C8H2O3Cl2 (space group P-1) | ML-r²SCAN | r2SCAN band gap without spin-orbit coupling 2.75 eV
CsF2INa2 (space group P21/m) | ML-r²SCAN | r2SCAN band gap without spin-orbit coupling 4.45 eV